Estimated by a model fitted to DFT

We ran surrogate HSE06 on an extra, interstitial Cr atom paired with interstitial Si in silicon and found that its binding energy (attraction positive) for Cr_i(+1) + Si_i(0) → Cr_i–Si_i(+1) is 1.56 eV.
We ran ML-predicted HSE06 on Be in place of one Ti atom paired with a missing O atom in rutile TiO2 and found that its neutral complex dissociation energy is 5.54 eV.
When Ca substituting for B paired with one W atom in place of a host B atom at nearest-neighbour distance in bulk hexagonal BN is calculated with ML-predicted HSE06, the defect-pair binding energy for Ca_B(0) + W_B(+2) → Ca_B–W_B(+2) is 2.25 eV.
When interstitial Na beside an extra, interstitial Cr atom in C-type Sc2O3 is calculated with ML-predicted HSE06, the binding energy (positive if they attract) (Fermi level at the conduction band's bottom) is 0.54 eV.
When interstitial Li beside a Cu_i interstitial in monoclinic HfO2 [P21/c] is calculated with ML-predicted HSE06, the neutral-state association energy is 1.39 eV.
We ran ML-HSE06 on P on O's site next to interstitial Cr in Hf0.5Zr0.5O2 in hafnia's polar orthorhombic form, with Hf and Zr in alternate (001) planes and found that its binding energy for all-neutral constituents is 2.24 eV.
When C substituting for Ga next to a Ga interstitial in wurtzite GaN is calculated with ML-predicted HSE06, the binding energy (positive if they attract) (C_Ga(+1) + Ga_i(+1) + e⁻ → C_Ga–Ga_i(+1)) is 3.98 eV.
When the nearest-neighbour pair of Be on the Si sublattice and an interstitial K atom in 4H-SiC is calculated with estimated HSE06, the reaction energy gain for Be_Si(-1) + K_i(+1) → Be_Si–K_i(0) is 1.18 eV.
We ran ML-predicted HSE06 on a H_i interstitial beside Ba on the Zr site in monoclinic ZrO2 [P21/c] and found that its fixed-charge binding energy for Ba_Zr(+1) + H_i(+1) → Ba_Zr–H_i(+2) is 0.25 eV.
When Bi at a Ge site next to a Cl atom at an interstitial site in diamond-cubic Ge [Fd-3m] is calculated with ML-estimated HSE06, the Fermi-level-dependent binding energy at the valence band's top is -0.25 eV.
We ran estimated HSE06 on a nearest-neighbor pair of substitutional Re on the Ga sublattice and Mo in place of one Ga atom in monoclinic Ga2O3 and found that its binding energy (positive if they attract) (Fermi level at the conduction band's bottom) is 0.25 eV.
We ran ML-HSE06 on zinc replacing an aluminum atom beside copper replacing an aluminum atom in alpha-Al2O3 and found that its pair binding energy at total charge -3 is -0.8 eV.
When In replacing an Y atom next to substitutional P on the O sublattice in cubic Y2O3 [Ia-3] is calculated with ML-predicted HSE06, the binding energy (positive if they attract) (In_Y(0) + P_O(+3) → In_Y–P_O(+3)) is 1.21 eV.
When F occupying one O site as a nearest neighbour of interstitial Zn in wurtzite ZnO is calculated with ML-predicted HSE06, the binding energy (attraction positive) for F_O(+1) + Zn_i(+2) → F_O–Zn_i(+3) is -1.17 eV.
We ran ML-predicted HSE06 on the Na_In substitutional defect immediately neighbouring Al on the In sublattice in crystalline InGaZnO4, with Ga and Zn ordered in rows and found that its binding energy of the neutral pair is 0.45 eV.
We ran ML-HSE06 on Br substituting for O next to Ca replacing a Be atom in wurtzite BeO and found that its binding energy (positive if they attract) (Br_O(-1) + Ca_Be(0) → Br_O–Ca_Be(-1)) is 1.16 eV.